Properties predicted by machine learning for possibly hypothetical materials (not calculations):

According to ML-r²SCAN+rVV10 with HSE06 band edges, the point defect V$_{\mathrm{Te}}$ in rhombohedral InBiTe$_{3}$ in R3m, No. 160 (under the most favorable growth conditions for the defect) (remark: further charges may be stable) has a defect formation energy E^f for a mid-gap Fermi level of 1.06 eV.